ML-r²SCAN gives MgIrGa (Pnma) a states at Fermi level with spin-orbit coupling of 0.33 per eV per atom.